Surrogate-model predictions

Task: estimate the ML-predicted HSE06 result for the Cl_i-Lu_Ga complex in β-Ga2O3.
Answer: binding energy (positive if they attract) (Lu_Ga(0) + Cl_i(0) → Lu_Ga–Cl_i(0)) 0.38 eV

Task: estimate the surrogate HSE06 result for the Ti_Zr-Re_Zr complex in monoclinic ZrO2 (P2_1/c).
Answer: binding energy (positive if they attract) (between neutral defects) 0.26 eV

Q: What does ML-estimated HSE06 give for the Ta_Hf-Be_Hf complex in HfO2 (Pca2_1)?
A: The binding energy (positive if they attract) (Be_Hf(0) + Ta_Hf(+1) → Be_Hf–Ta_Hf(+1)) is 0.49 eV.

Q: What does ML-HSE06 give for the Zr_Si-Si_O complex in sinoite (Si2N2O)?
A: The binding energy (positive if they attract) (between neutral defects) is 0.48 eV.

Task: estimate the ML-predicted HSE06 result for Al on Si's site next to Ni on Si's site in 4H-SiC (P63mc) (remark: shallow levels aren't counted).
Answer: transition level above valence band (-1/-2) 1.49 eV

Task: estimate the ML-predicted HSE06 result for Te migration by the interstitial mechanism in CaF2 (Fm-3m) (fluorite-type, charge 0).
Answer: migration barrier 0.76 eV

Task: estimate the ML-estimated HSE06 result for the Y_Hf-Cd_Hf complex in hafnon (HfSiO4).
Answer: binding energy (positive if they attract) (Cd_Hf(-1) + Y_Hf(-1) → Cd_Hf–Y_Hf(-2)) -0.19 eV

Task: estimate the ML-estimated r2SCAN result for zirconium diffusing interstitially in wurtzite GaN (charge state 0).
Answer: migration barrier 1.67 eV

Task: estimate the ML-HSE06 result for the Si_As-In_Ga complex in zincblende GaAs (F-43m).
Answer: binding energy (positive if they attract) (In_Ga(0) + Si_As(-1) → In_Ga–Si_As(-1)) -0.04 eV

Task: estimate the ML-estimated HSE06 result for Mg on Si's site next to Nb on Si's site in alpha-quartz SiO2 (P3221).
Answer: binding energy (positive if they attract) (Mg_Si(-2) + Nb_Si(0) → Mg_Si–Nb_Si(-2)) 0.35 eV

Q: What does ML-estimated r2SCAN give for vacancy-mediated aluminum diffusion on the silicon sublattice in orthorhombic NiSi?
A: The migration barrier is 1.7 eV.

Task: estimate the ML-HSE06 result for the H_i-Cr_i complex in h-BN (P6_3/mmc) (remark: shallow levels aren't counted).
Answer: transition level above valence band (0/-1) 5.46 eV